ML estimates for known or invented materials (not first-principles results).

Calculations on LaAu$_{3}$Ag$_{4}$ [P4/mmm] with ML-r2SCAN yield an energy of the lowest plasmon mode of 9 eV.